{"compound": "NbMoNi6", "space_group": "Pmm2, no. 25", "method": "ML-DFT (r2SCAN)", "imaginary part of the interband dielectric function at 5 eV": 8.8}
{"compound": "ThReB4", "space_group": "Cmmm", "method": "ML-DFT (r2SCAN)", "imaginary part of the interband dielectric function at 5 eV": 11.7}
{"compound": "HoMgSc2", "space_group": "R-3m, no. 166", "method": "ML-DFT (r2SCAN)", "imaginary part of the interband dielectric function at 5 eV": 4.44}
{"compound": "La3VIn3Ge2", "space_group": "P-62m, no. 189", "method": "ML-DFT (r2SCAN)", "imaginary part of the interband dielectric function at 5 eV": 7.85}
{"compound": "MgAs2Zn4", "space_group": "R-3m, no. 166", "method": "ML-DFT (r2SCAN)", "imaginary part of the interband dielectric function at 5 eV": 9.0}
{"compound": "WMoAu", "space_group": "P21/m, no. 11", "method": "ML-DFT (r2SCAN)", "imaginary part of the interband dielectric function at 5 eV": 14.1}
{"compound": "Zr2RuSn6", "space_group": "Pbam, no. 55", "method": "ML-DFT (r2SCAN)", "imaginary part of the interband dielectric function at 5 eV": 11.6}
{"compound": "AgTi2Se", "space_group": "Pmmm", "method": "ML-DFT (r2SCAN)", "imaginary part of the interband dielectric function at 5 eV": 7.77}
{"compound": "Y5Zr2Sc24Al7", "space_group": "C2, no. 5", "method": "ML-DFT (r2SCAN)", "imaginary part of the interband dielectric function at 5 eV": 5.52}
{"compound": "La2Cu5Al5", "space_group": "Pmmm", "method": "ML-DFT (r2SCAN)", "imaginary part of the interband dielectric function at 5 eV": 8.8}
{"compound": "Nb2Rh3Ga", "space_group": "Ibam, no. 72", "method": "ML-DFT (r2SCAN)", "imaginary part of the interband dielectric function at 5 eV": 11.4}
{"compound": "DyMnGe", "space_group": "Pnma, no. 62", "method": "ML-DFT (r2SCAN)", "imaginary part of the interband dielectric function at 5 eV": 8.9}
{"compound": "Hf2YTe", "space_group": "Pnna, no. 52", "method": "ML-DFT (r2SCAN)", "imaginary part of the interband dielectric function at 5 eV": 8.7}
{"compound": "Ca2YSi6Ge2Ir", "space_group": "Fmm2, no. 42", "method": "ML-DFT (r2SCAN)", "imaginary part of the interband dielectric function at 5 eV": 9.6}
{"compound": "Sr3NiPd", "space_group": "P21/m, no. 11", "method": "ML-DFT (r2SCAN)", "imaginary part of the interband dielectric function at 5 eV": 2.53}
{"compound": "Zn3AlSb3", "space_group": "P3, no. 143", "method": "ML-r2SCAN+rVV10", "imaginary part of the interband dielectric function at 5 eV": 8.30}